2L-CuSe was studied in ML-r2SCAN+rVV10 (remark: this method failed a lab check), where its work of separation equals 0.37 J/m².

Cu$_{5}$YBa$_{2}$S$_{6}$ (C2/m) was studied in ML-r2SCAN meta-GGA, where its hole mass equals 1.0 m_e.

amorphous W56Ti34Nb10 oxide was studied in ML-r2SCAN with HSE06's shift (remark: a learned potential made the glass; this method failed a lab check), where its estimated Tauc gap equals 4.0 eV.

Cu$_{6}$Be$_{2}$Hf$_{3}$I$_{22}$ (P2$_{1}$) was studied in ML-HSE06 hybrid DFT, where its estimated band gap equals 2.6 eV.